Estimates, from a fitted model

Table. ML-estimated volume per atom [Å³].
Ca2ZrMoO6 12.31
Pr₂MoTe₅Br₂O₁₃ 17.27
Li₄Sn₂Zr 19.29
ordered Ba₀.₅Sr₂.₅Nb₂CO₁₀ 13.68
Pr5Sn3I 30.2
Li₆NbAs₃O 16.18
AsTaO₄ 13.22
Cu₅S₆C₆ 16.01